Surrogate-model predictions

Calculations on Al (110) (Fm-3m)/YFeO3 (001) (Pnma) with ML-r2SCAN+rVV10 (remark: this method failed a lab check: work of separation) yield an interface separation energy of 2.34 J/m².